* Co₄Ga₃Al (#123): ML-r²SCAN interband contribution to ε2 at 3 eV 9
* VCu₃Te₂Rh₂O₁₂ (#204): ML-r²SCAN+U interband contribution to ε2 at 3 eV 5.8
* CaIn2Sn3 (P6/mmm): ML-r²SCAN interband contribution to ε2 at 3 eV 9
* CaDyInSn2Au5 (P4): ML-r²SCAN interband contribution to ε2 at 3 eV 9
* Ag4ZnGa (Pmm2): ML-r²SCAN interband contribution to ε2 at 3 eV 6.9
* Y2Ru6SiRe (Fm-3m): ML-r²SCAN interband contribution to ε2 at 3 eV 20
* ZrThGaC (P-3m1): ML-r²SCAN interband contribution to ε2 at 3 eV 12
* Mg₃Te (#129): ML-r²SCAN interband contribution to ε2 at 3 eV 9